Estimates, from a fitted model

Columns: ML-estimated lattice constant c [ångströms]; ML-estimated linear thermal expansion coefficient [ppm/°C]; ML-estimated Young modulus [GPa]; ML-estimated Debye temperature Θ_D [kelvin]; ML-estimated melting point [K]
Zr3Ag2TeS6 (P-62m), 8.5, 12, 69, 243, 1528
YCoSi3 (I4mm), 10.5, 11, 180, 488, 1573
Ti2Na4P3S12 (R-3c), 14.6, 24, 30, 246, 885
RbSb2Ag (P4/nmm), 14.7, 29, 29, 158, 816
GdHg(SCN)4 (I-4), 7.8, 18, 22, 179, 651
Cr12Er (I4/mmm), 6.4, 9, 220, 496, 1877
TiFe0.7Hf1.3 (P63/mmc), 7.3, 9, 120, 270, 1616
Co0.43Ni0.57Si2 (I4/mcm), 9.5, 10, 190, 533, 1485
Sr3ScBi3O9 (P63cm), 10.5, 12, 90, 288, 1473
AlSiO3 (P-31m), 5.7, 5.0, 230, 785, 1733
Ir9Tm2Pr (P63/mmc), 17.5, 7.1, 190, 215, 2252
CoKP (P4/nmm), 9.2, 23, 50, 274, 1138
Br3Cl4KTi3 (P31c), 12.0, 26, 27, 183, 888
K2.78Rb0.22Sb2Au3 (R-3m), 23.1, 35, 28, 145, 916
AlGeTe3 (P-31m), 12.2, 14, 40, 183, 895
Al2MnH8 (P-4n2), 6.5, 15, 50, 472, 669
Ti0.9W0.1Si2 (P6/mmm), 6.8, 11, 290, 676, 1823
Ba2C2P2O (I4/mmm), 15.0, 16, 44, 226, 1218
Cu3V2S1.7Se0.3 (R-3m), 10.8, 14, 130, 335, 1415
NaLuRu4O10 (P42/nbc), 8.7, 9, 180, 434, 1594
GaSbVO (P4/nmm), 11.9, 13, 90, 266, 1335
FeInLaO (P4/nmm), 9.3, 15, 90, 254, 1493
CuErSb2 (P4/nmm), 9.2, 15, 75, 212, 1367
Dy4Ge2S3Se7 (I41/amd), 9.8, 11, 75, 239, 1441